CaRuIrP₂ (I4̄m2) by ML-r2SCAN → estimated E_gap 0.00 eV
Sc₆Nb₃C₈ (P1̄) by ML-r2SCAN → estimated E_gap 0.00 eV
Sc₂Pt₃Ni (P1̄) by ML-r2SCAN → estimated E_gap 0.00 eV
MgHg4Be3Te8 (I-42m) by ML-r²SCAN+rVV10 → estimated E_gap 1.17 eV
V₁₈SnGe₂P₃ (R3m) by ML-r2SCAN → estimated E_gap 0.00 eV
Y₅Se₄ (I4/m) by ML-vdW-DF3-opt2 → estimated E_gap 0.00 eV
Sr₄Cu₂In (Cm) by ML-r2SCAN → estimated E_gap 0.00 eV
Ti₃B₂S₂ (Pmma) by ML-r2SCAN → estimated E_gap 0.00 eV